Values estimated by a neural network for possibly hypothetical materials (not simulated directly):

Calculations on the (301) face of selenium trioxide (SeO3) [No. 122] with ML-r2SCAN yield a surface energy of 0.12 J/m2.